compound, symmetry, theory, estimated bandgap [eV]
MgPbO3, R-3, ML-r2SCANh, 2.4